Compound; Symmetry; System; Theory; Defect formation energy E_form of a closely spaced antisite pair [eV]
monoclinic Sc2CrMn3; C2, no. 5; manganese–chromium anti-site defect pair, charge: 0; ML-r²SCAN; -0.1
Ir15O2; P-3; Ir and O on each other's sites, charge: 0; ML-r²SCAN; 1.1
rhombohedral Sr7Y6SF30; R-3, no. 148; strontium–yttrium anti-site defect pair, charge: 0; ML-r²SCAN; 0.8
tetragonal BaMn2Ge2; I4/mmm, no. 139; germanium–manganese anti-site defect pair, charge: 0; ML-r²SCAN; 2.7
tetragonal Al4C2SeO; I-4, no. 82; carbon–oxygen anti-site defect pair, charge: 0; ML-r²SCAN; 0.7
Ca2Cu2Sc; C2/c; Sc and Cu on each other's sites, charge: 0; ML-r²SCAN; 1.3
Ca3YBe3FeIr8; R3m; Ca and Y on each other's sites, charge: 0; ML-r²SCAN; -0.2
Mg2V2O7; P-1; Mg and V on each other's sites, charge: 0; ML-r²SCAN; 2.8
Pt2SeO; P21/m; O and Se on each other's sites, charge: 0; ML-r²SCAN+rVV10; 2.2
Sr5BaO6; C2/m; Ba and Sr on each other's sites, charge: 0; ML-r²SCAN; 0.1
tetragonal LaMoRuP2; I-4m2, no. 119; molybdenum–ruthenium anti-site defect pair, charge: 0; ML-r²SCAN; 0.5
triclinic Hf3Sc4S4O8; P1, no. 1; scandium–hafnium anti-site defect pair, charge: 0; ML-r²SCAN; 0.2
monoclinic AuMg; P21/m, no. 11; magnesium–gold anti-site defect pair, charge: 0; ML-r²SCAN; 1.3
monoclinic TiV4W5; Cm, no. 8; tungsten–vanadium anti-site defect pair, charge: 0; ML-r²SCAN; -0.2
orthorhombic Nd2Co3Zn9; Cmcm, no. 63; zinc–cobalt anti-site defect pair, charge: 0; ML-r²SCAN; 0.1
Bi8Te9; R-3m; Bi and Te on each other's sites, charge: 0; ML-r²SCAN+rVV10; 0.1
orthorhombic Ba4La2Cu6O13; Fmmm, no. 69; barium–lanthanum anti-site defect pair, charge: 0; ML-r²SCAN; 1.0
cubic BiTa63N64; Fm-3m, no. 225; nitrogen–tantalum anti-site defect pair, charge: 0; ML-r²SCAN; 5.9
rhombohedral C12H12CrO6; R3, no. 146; chromium–carbon anti-site defect pair, charge: 0; ML-r²SCAN; 4.2
tetragonal NbTaO5; P4/n, no. 85; tantalum–niobium anti-site defect pair, charge: 0; ML-r²SCAN+U+rVV10; 0.0
Zr6Mn2Zn23CrB5; C2/m; Zn and Zr on each other's sites, charge: 0; ML-r²SCAN; 1.7
orthorhombic La9TaGa25Pd9; C222, no. 21; gallium–palladium anti-site defect pair, charge: 0; ML-r²SCAN; 0.1
monoclinic Ba3Pd3Pt; C2/m, no. 12; platinum–palladium anti-site defect pair, charge: 0; ML-r²SCAN; 0.1
monoclinic In3FeN4; Cm, no. 8; iron–indium anti-site defect pair, charge: 0; ML-r²SCAN; 0.4
orthorhombic BaCu2SiS4; I222, no. 23; barium–sulfur anti-site defect pair, charge: 0; ML-r²SCAN+rVV10; 6.5
tetragonal ordered Ga2.5Al0.5Sb; I4/mcm, no. 140; aluminum–antimony anti-site defect pair, charge: 0; ML-r²SCAN; 0.3
tetragonal Ca2MnO4 (dicalcium manganate); I4/mmm, no. 139; manganese–calcium anti-site defect pair, charge: 0; ML-r²SCAN+U; 5.5
tetragonal Hf4Co4Si7; I4/mmm, no. 139; cobalt–silicon anti-site defect pair, charge: 0; ML-r²SCAN; 1.9
tetragonal Sc2Ni6Ge5SbP6; P4bm, no. 100; scandium–germanium anti-site defect pair, charge: 0; ML-r²SCAN; 1.6
tetragonal MnVTe2; P-4m2, no. 115; tellurium–vanadium anti-site defect pair, charge: 0; ML-r²SCAN; 3.9
tetragonal PdAu5Zn4; P4/mmm, no. 123; zinc–gold anti-site defect pair, charge: 0; ML-r²SCAN; 0.2
hexagonal AlPdBi; P-6m2, no. 187; palladium–bismuth anti-site defect pair, charge: 0; ML-r²SCAN+rVV10; 1.8